Output of a DFT surrogate for known or invented materials.

When tetragonal Ca₂MnSbO₆ [I4/m] is calculated with ML-HSE06, the electronic permittivity is 4.2. We ran ML-r2SCAN with HSE06 band edges on interstitial H in LiMn4O8 [P212121] (in the growth that favours it most) (remark: further charges may be stable) and found that its formation energy with Fermi level in mid gap is 0.1 eV. We ran ML-r2SCAN on a (001)-oriented surface of orthorhombic CdMgHfSe₄ (cadmium magnesium hafnium selenide) [Pnma] and found that its surface energy is 0.4 J/m2. We ran ML-TASK on TiSnO4 [Cmmm] and found that its estimated band gap is 2.7 eV. When cubic ThAlCrGe₈B₄ (111) [F4̄3m] is calculated with ML-r2SCAN, the work function is 4.5 eV. We ran ML-r2SCAN on a (001)-oriented surface of monoclinic Ag₃Zn₇Hf₄ intermetallic [C2/m] and found that its surface energy is 1.3 J/m2. When the AlGaAs (Al fraction 0.875)/AlP interface, coherently strained to (001)-oriented InP is calculated with ML-HSE06 + SOC (remark: this method failed a lab check), the electron barrier from the first layer into the second is -0.4 eV. When Ir₂Si deposited on GaAs (100) is calculated with ML-r2SCAN with HSE06 band edges (remark: this method failed a lab check), the electron barrier is 0.7 eV.